Properties predicted by machine learning for known or invented materials.

At the ML-r2SCAN level, the Cd3Ti/a-Al2O3 interface (remark: a learned potential made the glass; this method failed a lab check) shows an effective work function of 3.74 eV.

According to ML-r2SCAN, As and In on each other's sites in In3As in Pm-3n (charge: 0) has an energy to exchange two nearby atoms of 1.13 eV.

At the ML-HSE06 level, rhombohedral Ga3Al3O8 in R3m shows an electronic permittivity of 3.49.

According to ML-r2SCAN, triclinic Sc2Al4GaAgPd8 in P1 has a plasma frequency of 4.33 eV.

According to ML-r2SCAN, triclinic Ti3Be7Si2 in P-1 has a bulk modulus of 142 GPa.

According to ML-r2SCAN, Tl2SeCl2F4 in I4/mmm (remark: without LO-TO splitting) has a highest zone-center phonon frequency of 480 cm⁻¹.

According to ML-r2SCAN+rVV10, amorphous Fe98Si2 oxide (remark: a learned potential made the glass) has a Young's modulus of 102 GPa.

According to ML-r2SCAN, Sc3Ga3AgSn5Rh2 in P4/mmm has a plasma frequency of 3.92 eV.

According to ML-r2SCAN+rVV10, amorphous Al51P49 oxide (remark: a learned potential made the glass) has a Young's modulus of 75 GPa.

At the ML-RPBE level, orthorhombic Y3AlO7(011) in C222_1 shows an adsorption energy of N by RPBE of 1.10 eV.

According to ML-r2SCAN, monoclinic Tl4CeS4 in C2/m has a mean lattice thermal conductivity with one isotope of each element at 300 K by the Boltzmann equation in r2SCAN of 0.74 W/(m K).

At the ML model of a learned potential level, amorphous Ge23Sb13S64 shows a density of 2.99 g/cm³.